Within ML-r²SCAN+rVV10, amorphous MoSiNH (atomic ratio Mo:Si:N:H = 49:12:25:14, mass density 2.636 g cm⁻³) (remark: a learned potential made the glass) is found to have a Young's modulus of 245 GPa. amorphous Fe80Al20 oxide was studied in ML-r²SCAN+rVV10 (remark: a learned potential made the glass), where its Young's modulus equals 112 GPa. amorphous Ga–Al–O–N (31.3 at.% Ga, 12.8 at.% Al, 35.2 at.% O and 20.7 at.% N) was studied in ML-r²SCAN+rVV10 (remark: a learned potential made the glass), where its Young's modulus equals 143 GPa. Within ML-r²SCAN+rVV10, amorphous La25.9Nb10.1O64 (remark: a learned potential made the glass) is found to have a Young's modulus of 79 GPa. amorphous Al38.1Hf1.6O60.3 was studied in ML-r²SCAN+rVV10 (remark: a learned potential made the glass), where its Young's modulus equals 164 GPa. amorphous Hf–Si–O–N (28.7 at.% Hf, 9.1 at.% Si, 35.5 at.% O and 26.7 at.% N) was studied in ML-r²SCAN+rVV10 (remark: a learned potential made the glass), where its Young's modulus equals 155 GPa. amorphous Sn17.5W7.9In6.3O68.3 was studied in ML-r²SCAN+rVV10 (remark: a learned potential made the glass), where its Young's modulus equals 97 GPa. amorphous AgAsPSe (atomic ratio Ag:As:P:Se = 34:14:42:10) was studied in ML-r²SCAN+rVV10 (remark: a learned potential made the glass), where its Young's modulus equals 47.8 GPa.